Properties predicted by machine learning for known or invented materials (not first-principles results).

ordered Ti0.25Zr0.75Al (space group P-3m1) by ML-r2SCAN, quasi-harmonic to first order => mean linear thermal expansion coefficient at 300 K from r2SCAN 8.7 ppm/°C
InFePd4Ga2 (space group P4/mmm) by ML-DFT-r2SCAN => Drude plasma frequency 5.34 eV
NiTa2O6 (space group Pbcn), (010) surface, from the bulk band edges by ML-DFT-HSE06 => ionisation energy 8.88 eV
cubic BaZrO3(110)/cubic C(100), fit 2 by ML-r2SCAN+rVV10 (remark: this method failed a lab check) => W_sep 2.44 J m-2